{"formula": "hexagonal YHCl2", "sg": "P63/mmc", "xc": "ML-r²SCAN+rVV10", "hole effective mass mh* [m_0]": 1.70}
{"formula": "cubic RhNiSr2O6", "sg": "Fm-3m", "xc": "ML-r²SCAN+U", "hole effective mass mh* [m_0]": 2.46}
{"formula": "tetragonal Ag4Hf3F16", "sg": "I-42m", "xc": "ML-r²SCAN", "hole effective mass mh* [m_0]": 21.9}
{"formula": "monoclinic In2Cd2Se5", "sg": "C2", "xc": "ML-r²SCAN+rVV10", "hole effective mass mh* [m_0]": 0.77}
{"formula": "C15H12SiN6O3", "sg": "P-1", "xc": "ML-r²SCAN+rVV10", "hole effective mass mh* [m_0]": 7.9}
{"formula": "ZnAlAsTe", "sg": "Pmn21", "xc": "ML-HSE06 with spin-orbit coupling where it matters, averaged at 300 K, over all directions", "avg. mh* at the HSE06 level [m_0]": 0.43}
{"formula": "Mn13H18O2", "sg": "P-1", "xc": "ML-r²SCAN+rVV10", "hole effective mass mh* [m_0]": 6.3}
{"formula": "orthorhombic Sn3K4Se8", "sg": "Ccce", "xc": "ML-r²SCAN+rVV10", "hole effective mass mh* [m_0]": 2.18}
{"formula": "Cs2Sr2GeTe4S3", "sg": "P-1", "xc": "ML-r²SCAN+rVV10", "hole effective mass mh* [m_0]": 1.20}
{"formula": "cubic NiCdRb2F6", "sg": "Fm-3m", "xc": "ML-r²SCAN+U", "hole effective mass mh* [m_0]": 1.92}
{"formula": "monoclinic Zn3SbCl3", "sg": "Pm", "xc": "ML-r²SCAN+rVV10", "hole effective mass mh* [m_0]": 0.307}
{"formula": "trigonal La4Na2Ge2Te3", "sg": "P-3m1", "xc": "ML-HSE06 with spin-orbit coupling where it matters, averaged at 300 K, over all directions", "avg. mh* at the HSE06 level [m_0]": 0.75}
{"formula": "tetragonal Mn5Sr5O13", "sg": "P4/m", "xc": "ML-r²SCAN+U", "hole effective mass mh* [m_0]": 2.04}
{"formula": "Lu2CI2", "sg": "P-3m1", "xc": "ML-r²SCAN+rVV10", "hole effective mass mh* [m_0]": 0.74}
{"formula": "monoclinic FrTaAs2O8", "sg": "P2/c", "xc": "ML-r²SCAN", "hole effective mass mh* [m_0]": 8.0}
{"formula": "orthorhombic Co4YBaO7", "sg": "Cmc21", "xc": "ML-r²SCAN+U", "hole effective mass mh* [m_0]": 6.7}